Values estimated by a neural network for real and hypothetical materials (not calculations)

According to ML-hybrid DFT (HSE06), Ba4HfTi3O12 (space group R3m) has a predicted bandgap of 4.10 eV.
At the ML-DFT (r2SCAN) level, Ti and Zr on each other's sites in Zr5Ti7O24 (space group Pc) (charge: 0) shows a formation energy of a close antisite pair of -0.10 eV.